Neural-network predictions for possibly hypothetical materials (not first-principles results)

With ML-HSE06 on a learned potential's paths, we obtain for Lu migration by the vacancy mechanism in Lu2Sn2O7 in Fd-3m (charge: 3, path: the easiest) a barrier height for migration of 2.56 eV. With ML-r²SCAN on a learned potential's paths, we obtain for v(Bi) migration in BiVO4 (bismuth orthovanadate) in I4_1/amd, No. 141 (ion charge: 3, path: the easiest) a barrier height for migration of 2.33 eV. With ML-r²SCAN+rVV10 with HSE06 band edges, we obtain for the Ge(S) defect in Ag2GeS3 in Cmc2_1, No. 36 (remark: further charges may be stable) a charge-state transition level (0/-1) referenced to the VBM of 1.13 eV. With ML-r²SCAN, we obtain for BaMg3FePH9 in P-3m1, No. 164 an E_form of -0.40 eV/atom. Calculations on a-ZrHfTiOx (Zr:Hf:Ti = 49:33:18) with ML-r²SCAN+rVV10 (remark: a learned potential made the glass) yield a mass per unit volume of 6.59 g/cm³. Calculations on the (100) surface of Zr2IrPt3Si4 in P-4m2, No. 115 with an ML model of the study of adsorption in HSE06 (starting from r²SCAN+rVV10's structures) yield an E_ads(S) from HSE06 of -2.35 eV. Calculations on a-Ge–As–Te (21 at.% Ge, 20 at.% As and 59 at.% Te) with an ML model of a learned potential yield a density (d) of 5.22 g/cm³. With ML-r²SCAN+rVV10 with HSE06 band edges, we obtain for tetragonal BaCu2O2(101) deposited on cubic SrS(100), fit 2 a hole barrier from BaCu2O2 into SrS of 0.33 eV.